Estimates, from a fitted model

# ML-estimated bulk modulus [gigapascals]; ML-estimated Debye temperature θ_D [kelvin]
CsMg2Au: 18.9 147
Rb2Zn17As6P6: 55 282
Bi3 Sm1: 53 132
Al3 Ca1 Ta1: 90 397
Ge1 O4 Ti1 [I4_1/a]: 226 622
GdMn4Ge2 [P42/mnm]: 97 365
Cu1 Ga1 Ge2 K1 O7: 60 354
As2 Au1 Li5: 42.5 303
Bi2 Ti1: 77 205
La0.08Nd0.92Al1.13Ge0.88: 80 380
Ag3Ba4C3F5O9: 58 251
Li2La2As3 [Cmcm]: 61 302
Co1 Ga2 O6 Sn1: 172 491
Mn2 Pd1: 108 338
Ba1 C2 Cu1 O6: 49.7 321
Y5Ge4Mo3CN15: 153 470